Predictions of a model fitted to DFT for real and hypothetical materials.

Compound, Space group, Functional, R(550 nm) [%]
La2AuSb, Amm2, ML-r2SCAN+rVV10, 40.7
Ni6CuTe2, P-62m, ML-r²SCAN, 55.4
Zr3Ti4Ge4, Immm, ML-r²SCAN, 50.4
Sc6Ir5Ga, Immm, ML-r²SCAN, 46.6
Ba6Sr2Al3GaAg8, R3, ML-r²SCAN, 55.0
Ta2Mn3Fe6GeB3, P-6m2, ML-r²SCAN, 54.7
U3Co7B2, P6_3/mmc, ML-r²SCAN, 61.3
ZrFeAgIn, F-43m, ML-r²SCAN, 44.9
OSiAl, P-6m2, ML-r²SCAN, 46.5
CeRuC2, Pnma, ML-r²SCAN, 49.3
HfMg2SnC, P4/mmm, ML-r²SCAN, 48.9
La2ScAl, Imm2, ML-r²SCAN, 63.7
Ti2RhCu, Fm-3m, ML-r²SCAN, 38.1
Ca2ZnAl3, Pmm2, ML-r²SCAN, 59.7
Sr3Ag11, Immm, ML-r²SCAN, 73.7
Fe14Si18NiRu3, Pmm2, ML-r²SCAN, 46.0